{"compound": "Mg0.125Cd0.875S/In0.625Al0.375As0.1875P0.8125 heterojunction, (001) orientation, at the in-plane lattice constant of InP", "method": "ML-HSE06 + SOC", "remark": "this method failed a lab check", "conduction band offset (second layer relative to the first layer) [eV]": 0.54}
{"compound": "Cs2LiYCl6", "space_group": "Fm-3m, #225", "system": "(110) facet", "method": "ML-r2SCAN+rVV10", "VBM depth below vacuum [eV]": 7.44}